All results below come from a machine-learned surrogate that estimates what the named method would give; none is a calculation or measurement. Some random noise has been added.

Based on surrogate HSE06, the Eb for neutral pair from neutral constituents (positive = bound) for a Zr-for-Si substitution paired with a S-for-Ge substitution in zinc-blende SiGe (alloy in an ordered configuration) is estimated at about 2.43 eV.
The pairing energy for neutral pair from neutral constituents (isolated defects minus complex) that surrogate HSE06 assigns to the Pt_i-Ti_i complex in diamond-cubic Ge is 1.2 eV.
Question: For an extra vanadium atom between lattice sites held at a vacancy decorated with two Ga on adjacent substitutional sites in diamond-cubic germanium, what is the neutral-interstitial binding energy in surrogate HSE06? Answer: about 2.89 eV.
Modelling a single Te4V defect in diamond cubic silicon with an interstitial Na atom attached with surrogate HSE06, one finds that the trapping energy (energy released when the neutral cluster binds one more neutral interstitial) is 0.52 eV.
For the Pd-Pd pair (Pdᵢ–Pd_Si) in zincblende Si₀.₅Ge₀.₅ (ordered alloy structure), we find the surrogate HSE06 E_bind (neutral pair from neutral constituents, positive = bound) to be 1.8 eV.
In the case of the complex formed when an extra Ti atom between lattice sites joins the vacancy-centred CV cluster in Si-I, the interstitial binding energy (relative to the existing neutral cluster and a distant neutral interstitial, positive if bound) from surrogate HSE06 is 4.3 eV.
Within the surrogate HSE06 approximation, the incremental binding energy (separate cluster and interstitial minus the combined complex, all neutral) for the complex formed when a single N interstitial joins a cluster of one C substituted next to a vacancy in silicon-I takes the value 4.2 eV.
Applied to La on Si's site next to O on Si's site in diamond cubic Si (Fd-3m), surrogate HSE06 gives the binding energy (positive if they attract) (between neutral defects) as 3.6 eV.
With surrogate HSE06, the E_b (neutral pair from neutral constituents, positive = bound) for a pair made of an interstitial Sc atom and In at the Ge position in zinc-blende Si0.5Ge0.5 (chemically ordered alloy) is 2.4 eV.
The table lists the surrogate HSE06 pairing energy for neutral defects (isolated defects minus complex) for the Ni-Pd pair (Ni_Si–Pd_Si) in Si as 0.6 eV.
